Machine-learning estimates, not calculations

## CdTe in F-43m, N migration by the interstitial mechanism, zinc-blende, charge 0
surrogate r²SCAN results
migration barrier: 0.84 eV

## 4H-SiC, Mo hopping between interstitial positions, charge state +3
ML-r²SCAN results
migration barrier: 2.49 eV

## monoclinic ZrO₂, O-vacancy-assisted migration of O-site C, charge state -2
surrogate HSE06 results
migration barrier: 3.03 eV

## TiN in Fm-3m, Bi migration by the vacancy mechanism, rock-salt, on Ti's site, paired with a vacancy of Ti
ML-estimated r²SCAN results
migration barrier: 4.14 eV

## CaF2 in Fm-3m, S migration by the interstitial mechanism, fluorite-type, charge -2
ML-predicted r²SCAN results
migration barrier: 1.15 eV

## Ru in P63/mmc, W migration by the vacancy mechanism, hcp, on Ru's site, paired with a vacancy of Ru
ML-predicted r²SCAN results
migration barrier: 2.45 eV

## orthorhombic YF₃, Cu hopping between interstitial positions, charge state 0
ML-r²SCAN results
migration barrier: 0.74 eV

## zinc-blende ZnS, Zn-vacancy-assisted migration of Zn-site Y, charge state -1
ML-predicted HSE06 results
migration barrier: 1.6 eV

## LaAlO3 in R-3c, Pd migration by the interstitial mechanism, rhombohedral, charge 0
ML-estimated r²SCAN results
migration barrier: 1.15 eV

## zinc-blende AlAs, W hopping between interstitial positions, charge state +4
estimated r²SCAN results
migration barrier: 2 eV

## bixbyite In₂O₃, Lu hopping between interstitial positions, charge state +3
ML-HSE06 results
migration barrier: 1.82 eV

## rhombohedral YOF, I hopping between interstitial positions, charge state +3
surrogate HSE06 results
migration barrier: 1.95 eV

## wurtzite GaN, O hopping between interstitial positions, charge state -2
surrogate HSE06 results
migration barrier: 1.7 eV

## wurtzite BeO, Be-vacancy-assisted migration of Be-site Y, charge state -1
ML-r²SCAN results
migration barrier: 2.48 eV

## diamond-cubic C, C-vacancy-assisted migration of C-site Li, charge state -2
ML-estimated r²SCAN results
migration barrier: 7.14 eV

## wurtzite ZnO, Zn-vacancy-assisted migration of Zn-site Ge, charge state 0
surrogate r²SCAN results
migration barrier: 1.72 eV

## β-Ga₂O₃, H hopping between interstitial positions, charge state -1
ML-estimated r²SCAN results
migration barrier: 1.05 eV

## zinc-blende ZnSe, Si hopping between interstitial positions, charge state -2
surrogate HSE06 results
migration barrier: 1.07 eV

## TiSi2 in Fddd, O migration by the vacancy mechanism, C54, on Ti's site, paired with a vacancy of Ti
ML-predicted r²SCAN results
migration barrier: 3.62 eV

## Si in Fd-3m, Fe migration by the interstitial mechanism, diamond-cubic, charge +3
surrogate r²SCAN results
migration barrier: 0.85 eV

## zinc-blende BN, Br hopping between interstitial positions, charge state -1
surrogate r²SCAN results
migration barrier: 2.64 eV

## bixbyite Sc₂O₃, Cu hopping between interstitial positions, charge state +2
ML-estimated r²SCAN results
migration barrier: 1.05 eV

## α-quartz SiO₂, Zn hopping between interstitial positions, charge state +1
ML-r²SCAN results
migration barrier: 0.11 eV

## bulk 2H-WS₂, Hf hopping between interstitial positions, charge state +2
ML-r²SCAN results
migration barrier: 1.6 eV